Surrogate-model predictions

compound & method & remark & separation work [J m⁻²] \\
\hline
cubic HfB$_{12}$(100)/monoclinic Y$_2$Si$_2$O$_7$(110) stack & estimated r2SCAN+rVV10 & this method failed a lab check: work of separation & 1.41 \\
hexagonal LiPd(10$\bar{1}$0)/cubic Cu(111) stack & estimated r2SCAN+rVV10 & - & 3.14 \\
P4/nmm ZrSiS(001) on I4/mcm Ba3SiO5(001) & estimated r2SCAN+rVV10 & this method failed a lab check: work of separation & 0.5 \\
orthorhombic ScGe(111)/hexagonal Mg(0001) stack & estimated r2SCAN+rVV10 & - & 1.42 \\
cubic SrHg(110)/hexagonal Hf$_5$Si$_3$(10$\bar{1}$0) stack & estimated r2SCAN+rVV10 & - & 2.19 \\
cubic Fe(110)/cubic YbHg(111) stack & estimated r2SCAN+rVV10 & - & 2.41 \\
cubic CoGa(110)/orthorhombic TiSi(001) stack & estimated r2SCAN+rVV10 & - & 2.79 \\
R-3 BaSnF6(10-10) on I4/mmm CaO2(001) & estimated r2SCAN+rVV10 & - & 0.37 \\
orthorhombic RuB$_2$(110)/orthorhombic SrIn$_2$O$_4$(001) stack & estimated r2SCAN+rVV10 & this method failed a lab check: work of separation & 2.39 \\
cubic TaIr$_3$(111)/rhombohedral MgB$_9$N(0001) stack & estimated r2SCAN+rVV10 & this method failed a lab check: work of separation & 5.47 \\
hexagonal Be(0001)/cubic LaPt$_2$(110) stack & estimated r2SCAN+rVV10 & - & 3.19 \\
rhombohedral B$_{13}$C$_2$(0001)/trigonal Er$_2$O$_2$Se(0001) stack & estimated r2SCAN+rVV10 & this method failed a lab check: work of separation & 2.21 \\
hexagonal Ta$_3$AlC$_2$(0001)/cubic Be$_2$C(111) stack & estimated r2SCAN+rVV10 & this method failed a lab check: work of separation & 4.55 \\
trigonal PtSe$_2$(0001)/tetragonal NaMgAs(001) stack & estimated r2SCAN+rVV10 & this method failed a lab check: work of separation & 0.41 \\
W(111) [Im$\bar{3}$m]/tetragonal SnO(001) stack & estimated r2SCAN+rVV10 & this method failed a lab check: work of separation & 1.44 \\
cubic ThRh$_3$(100)/tetragonal Hf$_2$Si(101) stack & estimated r2SCAN+rVV10 & - & 5.44 \\